Compound; Symmetry; Case; Functional; Defect formation enthalpy ΔH_f [eV]
SrCaAlSbO₆; Pc, monoclinic; neutral O vacancy (V_O), in the oxygen-rich limit; ML-r2SCAN; 4.40
ZrSi₂O₆; C2/c, monoclinic; neutral O vacancy (V_O), in the oxygen-rich limit; ML-r2SCAN; 5.83
SSe₃; P1, triclinic; neutral Se vacancy (V_Se), in the selenium-rich limit; ML-r2SCAN+rVV10; 0.71
rubidium barium yttrium selenide (RbBaYSe₃); C2/m, monoclinic; neutral Y vacancy (V_Y), in the yttrium-rich limit; ML-r2SCAN+rVV10; 8.97
Be2CON2; P63/mmc; neutral Be vacancy, Be-rich; ML-r2SCAN; 6.24
rhodium titanium sulfide (RhTi₂S₄); C2/m, monoclinic; neutral Rh vacancy (V_Rh), in the rhodium-rich limit; ML-r2SCAN; 0.24
ZrPd₂Ag intermetallic; I4/mmm, tetragonal; neutral Ag vacancy (V_Ag), in the silver-rich limit; ML-r2SCAN; 1.17
lanthanum indium telluride (La₃InTe₆); R3m, rhombohedral; neutral Te vacancy (V_Te), in the tellurium-rich limit; ML-r2SCAN+rVV10; 1.86
MgBe₄B₂N₂; P6₃/mmc, hexagonal; neutral B vacancy (V_B), in the boron-rich limit; ML-r2SCAN; 2.78
RaMn2O(PO4)2; C2; neutral O vacancy, O-rich; ML-r2SCAN+U; 1.91
potassium metaphosphate; Pbcm, orthorhombic; neutral P vacancy (V_P), in the phosphorus-rich limit; ML-r2SCAN; 10.87
Y₄Sb₃O; P4/nmm, tetragonal; neutral Y vacancy (V_Y), in the yttrium-rich limit; ML-r2SCAN; 2.03
CdAl₄Sb₄S; Cm, monoclinic; neutral S vacancy (V_S), in the sulfur-rich limit; ML-r2SCAN+rVV10; 3.59
SrGe(PO₄)₂; C2/c, monoclinic; neutral Sr vacancy (V_Sr), in the strontium-rich limit; ML-r2SCAN; 12.45
SrGeTeO₆; P312, trigonal; neutral O vacancy (V_O), in the oxygen-rich limit; ML-r2SCAN; 3.14
VNiB3; Cmcm; neutral V vacancy, V-rich; ML-r2SCAN; 2.71